| formula | symmetry | case | method | remark | result |
|---|---|---|---|---|---|
| CuCl(110)/RbPrSe₂(0001) | - | - | ML-r²SCAN+rVV10 with HSE06 band edges | 4f levels left out | band offset VBM(CuCl) − VBM(RbPrSe₂) -2.02 eV |
| Cu₂Hf | Cmmm | (131) slab | ML-DFT-r2SCAN | - | surface energy σ 1.90 J/m² |
| Sc3ZrSe4 | Pm-3m | - | ML-DFT-r2SCAN | - | bulk elastic modulus 97 GPa |
| Co in contact with CdSe(0001) | - | - | ML-DFT-r2SCAN | - | interfacial energy σ 1.78 J/m² |
| IrSe₂ (iridium diselenide) | Pnnm | (120) slab | ML-DFT-r2SCAN | - | surface energy σ 0.62 J/m² |
| K2MgCe2Se6 | C2/m | - | ML-DFT-HSE06 | - | predicted bandgap energy 2.03 eV |
| Hg₄SrTe₅ | I4̄m2 | (1110) slab, from the bulk band edges | ML-r²SCAN+rVV10 | - | ionisation energy 5.04 eV |
| WPd₆Cu₄InV | P3 | - | ML-DFT-r2SCAN | - | plasma energy ħω_p 2.97 eV |